Estimated by a model fitted to DFT

crystal, system, functional, remark, E(−1/−2) - E_VBM [eV]
ferroelectric orthorhombic hafnium oxide, (Si_O–Ta_Hf) defect complex, estimated HSE, shallow levels aren't counted, 5.19